Surrogate-model predictions

R-3m RbDyO2(10-14)/I4/mcm Ba3SiO5(112) / surrogate r2SCAN+rVV10 / ideal work of separation 0.69 J m⁻²
Fm-3m PtSn2(111) on Cmc21 Ca3Ti2O7(100) / surrogate r2SCAN+rVV10 (remark: this method failed a lab check: work of separation) / ideal work of separation 0.83 J m⁻²
Fd-3m YIr2(111)/R3m MoS2(0001) / surrogate r2SCAN+rVV10 (remark: this method failed a lab check: work of separation) / ideal work of separation 1.89 J m⁻²
I-42d MgSiAs2(101)/P6_3/mmc InGaO3(11-20) / surrogate r2SCAN+rVV10 / ideal work of separation 1.39 J m⁻²
Pm-3m HoHg(111) on P63mc CdSe(0001)A / surrogate r2SCAN+rVV10 (remark: this method failed a lab check: work of separation) / ideal work of separation 2.13 J m⁻²
Pnma Ru4Si3(001)/Fm-3m NaCl(100) / surrogate r2SCAN+rVV10 (remark: this method failed a lab check: work of separation) / ideal work of separation 0.64 J m⁻²
R-3m PdCoO2(01-12) on P63/mmc MnBi(10-10) / surrogate r2SCAN+rVV10 / ideal work of separation 1.77 J m⁻²
P4/nmm TaMoN(001)/P-62m TaN(10-11) / surrogate r2SCAN+rVV10 / ideal work of separation 2.44 J m⁻²